Properties predicted by machine learning for possibly hypothetical materials:

Compound	Symmetry	Functional	Remark	Result
Ca2Co3IrAs4	P-4m2	ML-DFT-r2SCAN	-	resistivity times mean free path along best axis 15.2 ×10⁻¹⁶ Ω m²
P6222 NbGe2(0001) on R3m GeTe(11-20)	-	ML-r2SCAN+rVV10 with HSE06 band edges	this method failed a lab check	hole barrier 0.08 eV
MnGeIrO₆	P4₂nm	ML-r2SCAN+U	-	magnetisation 0.225 T
La2PbO5	Pnma	ML-r2SCAN shifted to the HSE06 gap	-	refractive index at 589 nm (along c) 2.18